an ML model of a learned potential gives a-La$_{0.52}$Si$_{0.25}$Y$_{0.23}$O$_{1.625}$ a mass density of 5.23 g/cm^3.

an ML model of a learned potential gives a-SiAlSrO$_{x}$N$_{y}$ (Si:Al:Sr = 51:32:17, O:N = 88:12) a mass density of 2.94 g/cm^3.

an ML model of a learned potential gives amorphous Si72Mg28 oxynitride with 22% N a mass density of 2.60 g/cm^3.

an ML model of a learned potential predicts that a-Ge–Sb (25 at.% Ge and 75 at.% Sb) has a mass density of 5.60 g/cm^3.

an ML model of a learned potential gives a-Ga$_{0.05}$Ge$_{0.47}$Sb$_{0.08}$Te$_{0.14}$Se$_{0.26}$ a mass density of 5.02 g/cm^3.

an ML model of a learned potential predicts that a-Si$_{0.53}$Sr$_{0.3}$Ti$_{0.17}$O$_{1.7}$ has a mass density of 3.25 g/cm^3.

an ML model of a learned potential gives a-SiSrO$_{x}$N$_{y}$ (Si:Sr = 94:6, O:N = 87:13) a mass density of 2.48 g/cm^3.

an ML model of a learned potential gives a-Ge$_{0.16}$As$_{0.33}$Te$_{0.25}$Se$_{0.26}$ a mass density of 4.68 g/cm^3.

an ML model of a learned potential predicts that amorphous Te20As27Si6Se47 has a mass density of 4.37 g/cm^3.

an ML model of a learned potential predicts that a-As$_{0.28}$Se$_{0.72}$ has a mass density of 4.21 g/cm^3.

an ML model of a learned potential predicts that a-Ga$_{0.82}$Ta$_{0.18}$O$_{1.68}$ has a mass density of 4.97 g/cm^3.

an ML model of a learned potential predicts that amorphous Si56Ti44 oxynitride with 34% N has a mass density of 3.27 g/cm^3.

an ML model of a learned potential gives a-Al$_{0.79}$La$_{0.14}$Ta$_{0.07}$O$_{1.57}$ a mass density of 4.08 g/cm^3.

an ML model of a learned potential gives a-Ga$_{0.17}$Ge$_{0.07}$Sb$_{0.15}$Se$_{0.61}$ a mass density of 4.82 g/cm^3.

an ML model of a learned potential gives amorphous Si88Al12 oxynitride with 6% N a mass density of 2.30 g/cm^3.

an ML model of a learned potential gives a-Sc$_{0.46}$Ti$_{0.37}$Si$_{0.17}$O$_{1.77}$ a mass density of 3.75 g/cm^3.

an ML model of a learned potential predicts that a-AlScO$_{x}$N$_{y}$ (Al:Sc = 88:12, O:N = 77:23) has a mass density of 3.09 g/cm^3.

an ML model of a learned potential predicts that a-Y$_{0.54}$Mg$_{0.39}$Ta$_{0.07}$O$_{1.375}$ has a mass density of 4.78 g/cm^3.

an ML model of a learned potential predicts that amorphous As32Ga22Ge38Te8 has a mass density of 4.94 g/cm^3.

an ML model of a learned potential predicts that a-Si$_{0.62}$Al$_{0.28}$Sc$_{0.1}$O$_{1.81}$ has a mass density of 2.44 g/cm^3.

an ML model of a learned potential predicts that a-SiLaO$_{x}$N$_{y}$ (Si:La = 69:31, O:N = 66:34) has a mass density of 4.05 g/cm^3.

an ML model of a learned potential gives amorphous Si28Ge5Te46Sb21 a mass density of 4.77 g/cm^3.

an ML model of a learned potential predicts that a-Si$_{0.93}$Sc$_{0.07}$O$_{1.965}$ has a mass density of 2.24 g/cm^3.

an ML model of a learned potential gives a-Ge$_{0.2}$Si$_{0.07}$Sb$_{0.25}$Te$_{0.31}$S$_{0.17}$ a mass density of 4.85 g/cm^3.